ML estimates for materials that may not exist (not first-principles results).

ML-r2SCAN run on La2Ba21O24 (001) surface in P2/m finished: VBM depth below vacuum = 3.0 eV
ML-r2SCAN with hybrid band edges run on amorphous V0.8Sc0.2O2.3 on GaN (remark: a learned potential made the glass; this method failed a lab check) finished: conduction-edge offset (barrier for electrons) = 0.8 eV
ML-r2SCAN+rVV10 run on amorphous In0.15Te0.54S0.31 (remark: a learned potential made the glass) finished: elastic modulus = 23 GPa
ML-r2SCAN run on V2MnCaAs2O12 (10-11) surface in P3_221, from the bulk band edges finished: VBM depth below vacuum = 7.1 eV
an ML model of the study of a defect (r2SCAN, against HSE06's band edges) run on orthorhombic ZrPbO3, Zr-site Sb (remark: further charges may be stable) finished: defect formation energy at mid-gap under the most favorable growth conditions = 0.1 eV
ML-r2SCAN run on amorphous SiO2/HfO2 gate stack with 50% P–50% Lu oxide dipole layer (remark: a learned potential made the glass; this method failed a lab check; the HfO2 is largely crystalline) finished: threshold-voltage change (ΔV_TH) = -0.27 V
ML-r2SCAN+rVV10 run on Bi2Pb4Se7 in R-3m finished: m_h* = 0.31 m₀
ML-r2SCAN+rVV10 run on C8H15ClFNO4 in P-1, neutral vacancy on the O sublattice, O-rich finished: E_f = 2.4 eV
ML-r2SCAN run on Al2Cd3Si2As2P2S4 in Pc finished: formation energy per atom = -0.6 eV/atom
ML-r2SCAN run on Nb3B2As in P6_3/mmc finished: ω_p = 3.1 eV
ML-r2SCAN+rVV10 run on Cu3Au(111)/Zr2InN(0001) junction (remark: this method failed a lab check) finished: ideal work of separation (W_sep) = 4.0 J m-2
ML-r2SCAN run on Al3CuSc6 in P2_1/m, Sc and Cu on each other's sites, charge: 0 finished: total energy change on exchanging the positions of two nearby atoms = 1.3 eV